Machine-learning estimates, not calculations

crystal, system, functional, remark, result
ferroelectric orthorhombic HfO2, "nearest-neighbor pair of an extra, interstitial H atom and interstitial Cu", surrogate HSE06, shallow levels aren't counted, transition level below conduction band (-2/-4) 0.11 eV
zinc-blende SiGe, "platinum substituting for germanium paired with a Sb_Si substitution, an ordered alloy", surrogate HSE06, -, neutral-state association energy 1.08 eV